# Learned estimates of DFT results for real and hypothetical materials

Calculations on the (10-13) surface of LiPmTe2 (P-3m1) with ML-r2SCAN yield a surface energy of 0.40 J m-2.
With ML-r2SCAN, we obtain for the (111) surface plane of Ba$_{2}$Cs$_{2}$O$_{4}$Sr (Fmmm) a surface energy of 0.27 J m-2.